Estimates from a network trained on simulations for possibly hypothetical materials (not first-principles results):

ML-DFT (r2SCAN) run on crystalline WRh on top of a-ZrO2 (remark: a learned potential made the glass) finished: rigid work of separation = 2.83 J m⁻²